Approximate values: calculated results with some random noise added.

Result for the Si$_{0.75}$Ge$_{0.25}$/Si(001) heterojunction with Be on an interfacial Ge or Si site (1.69×10¹⁴ cm⁻²) (remark: the alloy is an ordered stand-in), approximate r2SCAN level, energy difference ΔE for Si-site substitution in the first Si$_{0.75}$Ge$_{0.25}$ atomic layer, measured from the main interface site: 0.02 eV.
Question: For a substitutional Si impurity (Al or Ga site) at the Al$_{0.25}$Ga$_{0.75}$As/GaAs(001) interface (1.56×10¹⁴ cm⁻²), what is the dopant energy on the Ga sublattice deep inside GaAs, relative to the primary interface site in approximate HSE06? Answer: about 0.02 eV.
The predicted relative energy (Si site in the 2nd Si atomic layer vs. main interface site) for substitutional Se on Ge or Si sites at the Ge/Si(111) interface (1.95×10¹⁴ cm⁻²), using approximate r2SCAN, is 0.02 eV.
Estimated energy of an interstitial at the interface relative to the main interface site for the Si$_{0.5}$Ge$_{0.5}$/Ge(001) heterojunction with Cl incorporated interstitially at the interface (1.55×10¹⁴ cm⁻²) (remark: the alloy is an ordered stand-in) (approximate r2SCAN): about 0.02 eV.
Method: approximate r2SCAN; property: energy difference ΔE for As-site substitution in the first GaAs atomic layer, measured from the main interface site; structure: a substitutional Bi impurity (As or P site) at the In$_{0.5}$Ga$_{0.5}$P/GaAs(001) interface (1.56×10¹⁴ cm⁻²); value: 0.06 eV.
Within the approximate HSE06 approximation, the dopant energy on the P sublattice deep inside InP, relative to the primary interface site for a substitutional S impurity (As or P site) at the In$_{0.5}$Ga$_{0.5}$As/InP(001) interface (1.43×10¹⁴ cm⁻²) takes the value 0.0 eV.
[approximate r2SCAN] The ΔE (substituting for Ge in Si$_{0.75}$Ge$_{0.25}$ atomic layer 2, relative to the main interface site) for the Si$_{0.75}$Ge$_{0.25}$/Si(110) heterojunction with As on an interfacial Ge or Si site (1.19×10¹⁴ cm⁻²) (remark: the alloy is an ordered stand-in) is about 0.0 eV.
This section concerns As replacing N at the interface between Al$_{0.25}$Ga$_{0.75}$N and the GaN(0001) substrate (2.85×10¹⁴ cm⁻²), whose dopant energy on the N sublattice deep inside Al$_{0.25}$Ga$_{0.75}$N, relative to the primary interface site in approximate HSE06 is about 0.32 eV.
Density functional theory with approximate r2SCAN puts the dopant energy on the P sublattice deep inside In$_{0.5}$Ga$_{0.5}$P, relative to the primary interface site for As replacing P at the interface between In$_{0.5}$Al$_{0.5}$P and the In$_{0.5}$Ga$_{0.5}$P(001) substrate (1.55×10¹⁴ cm⁻²) at about 0.00 eV.
System: Zn substituting for Si at the interface between GaP and the Si(001) substrate (1.69×10¹⁴ cm⁻²); functional: approximate r2SCAN; energy on the substitutional site in the first atomic layer of Si relative to the main interface site: about 0.04 eV.
Estimated relative energy of an interstitial in bulk silicon (main interface site as zero) for H_i at the Ge/Si(001) heterointerface (1.69×10¹⁴ cm⁻²) (approximate r2SCAN): about 0.08 eV.
We consider the Si$_{0.75}$Ge$_{0.25}$/Si(001) heterojunction with As on an interfacial Ge or Si site (1.69×10¹⁴ cm⁻²) (remark: the alloy is an ordered stand-in), for which the approximate HSE06 dopant energy on the Ge sublattice deep inside Si$_{0.75}$Ge$_{0.25}$, relative to the primary interface site is 0.01 eV.
Note on Be in place of Ge or Si at the interface of Ge on Si(001) (1.69×10¹⁴ per cm²): site energy w.r.t. the main interface site (substitutional, bulk-like Si) with approximate HSE06 is about 1.16 eV.
Modelling Mg in place of Al or Ga at the interface of Al0.25Ga0.75N on GaN(0001) (2.85×10¹⁴ per cm²) with approximate r2SCAN, one finds that the dopant energy on the Al sublattice deep inside Al$_{0.25}$Ga$_{0.75}$N, relative to the primary interface site is 0.08 eV.
Method: approximate r2SCAN; property: dopant energy on the In sublattice deep inside InP, relative to the primary interface site; structure: a substitutional B impurity (Ga or In site) at the In$_{0.5}$Ga$_{0.5}$As/InP(001) interface (1.43×10¹⁴ cm⁻²); value: about 0.10 eV.
